Surrogate-model predictions

Calculations on Fd3̄m HfW₂(111)/Fm3̄m sodium telluride (111) with surrogate r²SCAN+rVV10 (remark: this method failed a lab check: work of separation) yield a work of separation of 1.34 J/m².
Calculations on Fd3̄m NdPt₂(100)/F4̄3m zinc sulfide (100) with surrogate r²SCAN+rVV10 (remark: this method failed a lab check: work of separation) yield a work of separation of 2.37 J/m².
Calculations on Fm-3m HoS(100) on Fm-3m Cu(100) with surrogate r²SCAN+rVV10 yield a work of separation of 1.72 J/m².
Calculations on P3̄m1 Sb₂Te(0001)/C2/c niobium pentoxide (100) with surrogate r²SCAN+rVV10 (remark: this method failed a lab check: work of separation) yield a work of separation of 0.32 J/m².